Predictions of a model fitted to DFT for materials that may not exist (not calculations)

When tetragonal GaCd₂HgCu₃SiSe₈ (P4̄, #81) (temperature: 300) is calculated with ML-r2SCAN, the isotropic average of the lattice thermal conductivity tensor at room temperature without isotopic disorder (phonon Boltzmann equation, r2SCAN meta-GGA) is 1.4 W/mK.
We ran ML-r2SCAN on the Pd_Co–Co_Pd double antisite in hexagonal Pd₃Co₆B (P6₃/mmc, #194) (charge: 0) and found that its ΔE for site exchange of a nearby atom pair is 0.3 eV.
We ran ML-r2SCAN on rhombohedral Ag₄Y₄CaBa₃Se₁₂ (0001) (R3̄m, #166) and found that its VBM depth below vacuum is 5.2 eV.
When amorphous Ga17Te65S18 is calculated with ML-r2SCAN with HSE06's shift (remark: a learned potential made the glass; this method failed a lab check), the estimated Tauc band gap is 0.6 eV.